F1 Mg1 Sb1 Sr1 [P4/nmm], W incorporated on the Sb sublattice
functional: ML-DD-RSH-CAM
remark: further charges may be stable
(+/0) donor level above the valence band: 0.62 eV

PdBi$_2$–GaN(0001) interface
functional: ML-DFT (r2SCAN)
interfacial energy: 1.61 J m-2

Al1 F6 Zr1 [R$\bar{3}$m]
functional: ML-r2SCAN+U and HSE06
high-frequency relative permittivity: 2.07

Ge3ScSe4 [I-42m], Ge migration by the interstitial mechanism, path: the easiest
functional: ML-r2SCAN on a learned potential's paths
diffusion barrier: 0.33 eV

(311) As1 Hf1 Ir1 surface [F$\bar{4}$3m]
functional: ML-RPBE
*NH$_2$ adsorption energy ΔE from RPBE: -0.86 eV

Bi12Te15Pt2S [P42nm]
functional: ML-r2SCAN+rVV10
K$_0$: 36.8 GPa

ML TiS$_3$ supported on NiAl(110)
functional: ML-r2SCAN+rVV10
work of separation without relaxation: 1.10 J m-2

(001) C4 Hf1 Zr4 surface [Cm]
functional: ML-DFT (r2SCAN)
surface energy σ: 2.22 J m-2